Estimated by a model fitted to DFT

Calculations on the C_i–B_In center in indium monophosphide with surrogate HSE06 hybrid DFT yield an E_bind (positive if bound) for B_In^{×} + C_i^{×} → (B_In–C_i)^{×} of 1.03 eV.
Calculations on Sc on Mo's site next to interstitial Li in 2H-MoS2 (P63/mmc) with ML-predicted HSE06 hybrid DFT yield an E_bind (positive if bound) for Fermi level at the valence band maximum of 0.51 eV.
Calculations on Ca on Si's site next to Mg on Zr's site in ZrSiO4 (I41/amd) with surrogate HSE06 hybrid DFT yield an E_bind (positive if bound) for Ca_Si^{••} + Mg_Zr^{×} → (Ca_Si–Mg_Zr)^{••} of 1.73 eV.
With surrogate HSE06 hybrid DFT, we obtain for the O_i–N_i center in gallium mononitride an E_bind (positive if bound) for neutral defects of 1.19 eV.
With ML-estimated HSE06 hybrid DFT, we obtain for the Mg_Si–Ga_Si center in β-trisilicon tetranitride an E_bind (positive if bound) for Fermi level at the valence band maximum of 0.53 eV.
Calculations on the V_S–Si_Zn center in zinc-blende ZnS with surrogate HSE06 hybrid DFT yield an E_bind (positive if bound) for Si_Zn^{••} + V_S^{×} → (Si_Zn–V_S)^{••} of 0.28 eV.
Calculations on Li on Sc's site next to Nb on Sc's site in cubic Sc2O3 (Ia-3) with surrogate HSE06 hybrid DFT yield an E_bind (positive if bound) for neutral defects of 6.99 eV.
With ML-HSE06 hybrid DFT, we obtain for the V_Ga–Ca_Ga center in gallium monoarsenide an E_bind (positive if bound) for Ca_Ga′ + V_Ga′′ → (Ca_Ga–V_Ga)′′′ of -0.09 eV.
With ML-HSE06 hybrid DFT, we obtain for Mn on Zr's site next to interstitial O in monoclinic ZrO2 (P21/c) an E_bind (positive if bound) for Fermi level in the middle of the gap of 0.16 eV.
Calculations on an interstitial vanadium atom adjacent to a carbon dopant on an oxygen site in β-gallium sesquioxide with ML-predicted HSE06 hybrid DFT yield an E_bind (positive if bound) for C_O^{•} + vanadium_i^{••} → (C_O–vanadium_i)^{•••} of 0.8 eV.
Calculations on the H_i–Ca_C center in 4H-carborundum with ML-HSE06 hybrid DFT yield an E_bind (positive if bound) for Ca_C′ + H_i^{•} → (Ca_C–H_i)^{×} of 2.29 eV.
With surrogate HSE06 hybrid DFT, we obtain for the Sr_Be–Cu_Be center in wurtzite beryllium monoxide an E_bind (positive if bound) for Cu_Be′ + Sr_Be′′ → (Cu_Be–Sr_Be)′′′ of 0.11 eV.
Calculations on Mg on Al's site next to Sn on Al's site in alpha-Al2O3 (R-3c) with estimated HSE06 hybrid DFT yield an E_bind (positive if bound) for neutral defects of 5.82 eV.
Calculations on the Ni_i–Ge_C center in carbon (Fd-3m) with surrogate HSE06 hybrid DFT yield an E_bind (positive if bound) for Ge_C^{×} + Ni_i^{•} → (Ge_C–Ni_i)^{•} of 0.11 eV.
With estimated HSE06 hybrid DFT, we obtain for the Cl_i–Cl_O center in cubic yttrium sesquioxide (Ia-3) an E_bind (positive if bound) for Cl_O^{•} + Cl_i^{×} → (Cl_O–Cl_i)^{•} of 0.44 eV.
With ML-estimated HSE06 hybrid DFT, we obtain for the Na_i–V_La center in hexagonal lanthanum sesquioxide an E_bind (positive if bound) for V_La^{×} + Na_i^{•} → (V_La–Na_i)^{•} of 1.22 eV.
Calculations on the C_i–B_Ge center in zinc-blende Si0.5Ge0.5 (F-43m) (chemically ordered alloy) with ML-HSE06 hybrid DFT yield an E_bind (positive if bound) for B_Ge′ + C_i^{•} → (B_Ge–C_i)^{×} of 1.36 eV.
With surrogate HSE06 hybrid DFT, we obtain for the Fe_i–Cr_i center in elemental silicon an E_bind (positive if bound) for neutral defects of 0.56 eV.
With ML-estimated HSE06 hybrid DFT, we obtain for the Sn_In–Fe_In center in bixbyite diindium trioxide an E_bind (positive if bound) for neutral defects of 0.51 eV.
Calculations on the K_Si–Al_Si center in alpha-quartz silicon(IV) oxide with ML-HSE06 hybrid DFT yield an E_bind (positive if bound) for Al_Si′ + K_Si′ → (Al_Si–K_Si)′′ of 0.39 eV.
Calculations on an interstitial vanadium atom adjacent to a sulfur dopant on a nitrogen site in h-boron nitride (P63/mmc) with ML-HSE06 hybrid DFT yield an E_bind (positive if bound) for neutral defects of 1.96 eV.
Calculations on the K_i–V_Ge center in germanium with estimated HSE06 hybrid DFT yield an E_bind (positive if bound) for V_Ge′′ + K_i^{•} → (V_Ge–K_i)′ of 1.17 eV.
With ML-estimated HSE06 hybrid DFT, we obtain for the Mn_Al–Ca_Al center in aluminium nitride an E_bind (positive if bound) for Ca_Al′ + Mn_Al^{•} → (Ca_Al–Mn_Al)^{×} of 0.84 eV.
Calculations on the F_i–Ga_O center in ordered Hf0.5Zr0.5O2 (Pc) (chemically ordered alloy) with ML-predicted HSE06 hybrid DFT yield an E_bind (positive if bound) for Ga_O^{•••••} + F_i′ → (Ga_O–F_i)^{••••} of 1.81 eV.
With estimated HSE06 hybrid DFT, we obtain for Ga on Hf's site next to a vacancy of Si in HfSiO4 (I41/amd) an E_bind (positive if bound) for Ga_Hf^{×} + V_Si^{×} → (Ga_Hf–V_Si)^{×} of 1.19 eV.
With surrogate HSE06 hybrid DFT, we obtain for the Co_i–Ca_Zn center in indium gallium zinc oxide (P2/m) (chemically ordered alloy) an E_bind (positive if bound) for Fermi level at the valence band maximum of 0.06 eV.
With ML-predicted HSE06 hybrid DFT, we obtain for the Zr_Cd–Ag_Cd center in cadmium(II) telluride an E_bind (positive if bound) for neutral defects of 1.78 eV.
Calculations on Hf on Ga's site next to Mo on Ga's site in zinc-blende GaP (F-43m) with ML-estimated HSE06 hybrid DFT yield an E_bind (positive if bound) for Hf_Ga^{•} + Mo_Ga′ → (Hf_Ga–Mo_Ga)^{×} of 0.56 eV.
Calculations on the V_Sr–Ga_Ti center in tetragonal strontium titanium trioxide with ML-HSE06 hybrid DFT yield an E_bind (positive if bound) for Ga_Ti′ + V_Sr′′ → (Ga_Ti–V_Sr)′′′ of -0.22 eV.
With surrogate HSE06 hybrid DFT, we obtain for the N_i–P_O center in hafnium(IV) oxide (Pca21) an E_bind (positive if bound) for P_O^{•••} + N_i^{•} → (P_O–N_i)^{••••} of 2.3 eV.
Calculations on the Sb_Sn–Fe_Sn center in rutile tin(IV) oxide with surrogate HSE06 hybrid DFT yield an E_bind (positive if bound) for Fermi level in the middle of the gap of 0.11 eV.
Calculations on the P_Ti–C_Ti center in rutile titanium(IV) oxide with surrogate HSE06 hybrid DFT yield an E_bind (positive if bound) for neutral defects of 0.56 eV.